## orthorhombic Ta<sub>3</sub>Ca<sub>2</sub>SbO<sub>12</sub> (Pbcn), neutral Ca vacancy (V<sub>Ca</sub>), calcium-rich environment
ML-DFT (r2SCAN) results
ΔM<sub>tot</sub>: 1.0 μB

## orthorhombic Sn<sub>5</sub>Zn<sub>2</sub>Ca<sub>5</sub> (Immm), neutral Ca vacancy (V<sub>Ca</sub>), calcium-rich environment
ML-DFT (r2SCAN) results
ΔM<sub>tot</sub>: 0.0 μB

## tetragonal Fe<sub>2</sub>YB<sub>2</sub> (I4/mmm), neutral Fe vacancy (V<sub>Fe</sub>), iron-rich environment
ML-DFT (r2SCAN) results
ΔM<sub>tot</sub>: -2.2 μB

## trigonal HgNiV<sub>2</sub>O<sub>7</sub> (P3), neutral vanadium vacancy (Vac<sub>V</sub>), vanadium-rich environment
ML-DFT (r2SCAN) results
ΔM<sub>tot</sub>: 1.0 μB

## cubic NiNb<sub>3</sub> (Pm-3n), neutral Nb vacancy (V<sub>Nb</sub>), niobium-rich environment
ML-DFT (r2SCAN) results
ΔM<sub>tot</sub>: 0.0 μB

## cubic Nb<sub>3</sub>ZrN<sub>4</sub> (Pm-3m), neutral Zr vacancy (V<sub>Zr</sub>), zirconium-rich environment
ML-DFT (r2SCAN) results
ΔM<sub>tot</sub>: 0.0 μB

## triclinic C<sub>2</sub>H<sub>5</sub>KN<sub>3</sub>O<sub>4</sub>AsS (P-1), neutral S vacancy (V<sub>S</sub>), sulfur-rich environment
ML-r2SCAN+rVV10 results
ΔM<sub>tot</sub>: 0.0 μB

## La3Y2ScGa6O18 (P-4), neutral Ga vacancy, Ga-rich
ML-DFT (r2SCAN) results
ΔM<sub>tot</sub>: 1.0 μB

## orthorhombic zinc metavanadate (Amm2), neutral vanadium vacancy (Vac<sub>V</sub>), vanadium-rich environment
ML-DFT (r2SCAN) results
ΔM<sub>tot</sub>: 1.0 μB

## cubic Al<sub>6</sub>Sr<sub>4</sub>O<sub>13</sub> (I-43m), neutral O vacancy (V<sub>O</sub>), oxygen-rich environment
ML-DFT (r2SCAN) results
ΔM<sub>tot</sub>: 0.0 μB

## orthorhombic barium magnesium tetrafluoride (Cmc2<sub>1</sub>), neutral F vacancy (V<sub>F</sub>), fluorine-rich environment
ML-r2SCAN+U results
ΔM<sub>tot</sub>: 1.0 μB

## tetragonal TiNa<sub>4</sub>S<sub>4</sub> (I-42m), neutral Ti vacancy (V<sub>Ti</sub>), titanium-rich environment
ML-DFT (r2SCAN) results
ΔM<sub>tot</sub>: 0.1 μB

## orthorhombic PrMg<sub>2</sub>O<sub>6</sub>P (Cmcm), neutral Pr vacancy (V<sub>Pr</sub>), praseodymium-rich environment
ML-DFT (r2SCAN) results
remark: 4f moments left out
ΔM<sub>tot</sub>: 1.4 μB

## Co47BeSi23B (Pm), neutral B vacancy, B-rich
ML-DFT (r2SCAN) results
ΔM<sub>tot</sub>: 0.8 μB

## Au3Sn (Pm-3n), neutral Au vacancy, Au-rich
ML-DFT (r2SCAN) results
ΔM<sub>tot</sub>: 0.0 μB

## orthorhombic MnZrGe<sub>2</sub> (Pbam), neutral Ge vacancy (V<sub>Ge</sub>), germanium-rich environment
ML-DFT (r2SCAN) results
ΔM<sub>tot</sub>: 0.4 μB

## orthorhombic Sn<sub>2</sub>Pt<sub>3</sub> (Pnma), neutral Pt vacancy (V<sub>Pt</sub>), platinum-rich environment
ML-DFT (r2SCAN) results
ΔM<sub>tot</sub>: 0.0 μB

## rhombohedral ScLu<sub>3</sub>Se<sub>6</sub> (R-3), neutral Lu vacancy (V<sub>Lu</sub>), lutetium-rich environment
ML-DFT (r2SCAN) results
ΔM<sub>tot</sub>: 1.1 μB

## orthorhombic Ru<sub>3</sub>MnHf<sub>4</sub> (Pmmm), neutral Hf vacancy (V<sub>Hf</sub>), hafnium-rich environment
ML-DFT (r2SCAN) results
ΔM<sub>tot</sub>: 0.0 μB

## cubic YbTi<sub>8</sub>B<sub>4</sub>Mo<sub>5</sub> (F-43m), neutral Mo vacancy (V<sub>Mo</sub>), molybdenum-rich environment
ML-DFT (r2SCAN) results
ΔM<sub>tot</sub>: 0.0 μB

## trigonal IrCrRhO<sub>6</sub> (P-31c), neutral Ir vacancy (V<sub>Ir</sub>), iridium-rich environment
ML-r2SCAN+U results
ΔM<sub>tot</sub>: 0.4 μB

## orthorhombic RhGeSeS (I2<sub>1</sub>2<sub>1</sub>2<sub>1</sub>), neutral S vacancy (V<sub>S</sub>), sulfur-rich environment
ML-DFT (r2SCAN) results
ΔM<sub>tot</sub>: 0.0 μB

## orthorhombic PdMg<sub>2</sub>Ca (Cmcm), neutral Pd vacancy (V<sub>Pd</sub>), palladium-rich environment
ML-DFT (r2SCAN) results
ΔM<sub>tot</sub>: 0.0 μB

## monoclinic gadolinium digermanate (P2<sub>1</sub>/c), neutral Ge vacancy (V<sub>Ge</sub>), germanium-rich environment
ML-DFT (r2SCAN) results
ΔM<sub>tot</sub>: 0.0 μB

## triclinic barium metagermanate (P-1), neutral O vacancy (V<sub>O</sub>), oxygen-rich environment
ML-DFT (r2SCAN) results
ΔM<sub>tot</sub>: 0.0 μB

## orthorhombic Rh<sub>2</sub>IrGa<sub>10</sub>Ti<sub>10</sub> (Imm2), neutral Rh vacancy (V<sub>Rh</sub>), rhodium-rich environment
ML-DFT (r2SCAN) results
ΔM<sub>tot</sub>: 0.0 μB

## orthorhombic Ni<sub>5</sub>W<sub>2</sub>GeB<sub>2</sub> (Pmm2), neutral W vacancy (V<sub>W</sub>), tungsten-rich environment
ML-DFT (r2SCAN) results
ΔM<sub>tot</sub>: 0.0 μB

## CaCu4Au8 (I4/mmm), neutral Au vacancy, Au-rich
ML-DFT (r2SCAN) results
ΔM<sub>tot</sub>: 0.0 μB

## orthorhombic Rh<sub>3</sub>Ni<sub>5</sub> (Pbam), neutral Ni vacancy (V<sub>Ni</sub>), nickel-rich environment
ML-DFT (r2SCAN) results
ΔM<sub>tot</sub>: -0.9 μB

## Pd20Ra7 (R-3), neutral Ra vacancy, Ra-rich
ML-DFT (r2SCAN) results
ΔM<sub>tot</sub>: 0.0 μB

## orthorhombic Nb<sub>5</sub>Ca<sub>5</sub>O<sub>17</sub> (Pnnm), neutral Ca vacancy (V<sub>Ca</sub>), calcium-rich environment
ML-DFT (r2SCAN) results
ΔM<sub>tot</sub>: -0.1 μB

## orthorhombic PtMgP (Pmc2<sub>1</sub>), neutral Mg vacancy (V<sub>Mg</sub>), magnesium-rich environment
ML-DFT (r2SCAN) results
ΔM<sub>tot</sub>: 0.0 μB